Estimated by a model fitted to DFT

We ran estimated HSE06 on a nearest-neighbor pair of interstitial potassium and substitutional fluorine on the carbon sublattice in 4H-SiC and found that its complex binding energy for total charge 0 is 1.92 eV.

We ran surrogate HSE06 on Sc substituting for Hf paired with a N atom at an interstitial site in monoclinic HfO2 (remark: shallow levels aren't counted) and found that its +2/+1 level relative to the VBM is 1.41 eV.